Machine-learning estimates, not calculations

crystal & functional & remark & ideal work of separation [J m⁻²] \\
\hline
cubic TaC(100)/tetragonal FePt(101) & estimated r2SCAN+rVV10 & - & 2.6 \\
P213 PtAl(111) on Pm-3m NdZn(111) & estimated r2SCAN+rVV10 & - & 3.3 \\
R-3m Sb(0001) on Pm-3n Nb3Sn(100) & estimated r2SCAN+rVV10 & - & 2.1 \\
P4/mmm FeNi(101) on Pmna PdP2O6(210) & estimated r2SCAN+rVV10 & this method failed a lab check: work of separation & 1.8 \\
cubic PbS(111)/cubic Cs$_{2}$TeCl$_{6}$(110) & estimated r2SCAN+rVV10 & - & 0.2 \\
orthorhombic YGe(001)/tetragonal Pd$_{4}$Se(100) & estimated r2SCAN+rVV10 & - & 3.6 \\
anti-ThCr2Si2-type Gd$_{2}$BiO$_{2}$(103)/tetragonal ScPO$_{4}$(110) & estimated r2SCAN+rVV10 & this method failed a lab check: work of separation & 0.9 \\
Fm-3m ScS(100) on Fm-3m VN(100) & estimated r2SCAN+rVV10 & - & 1.3 \\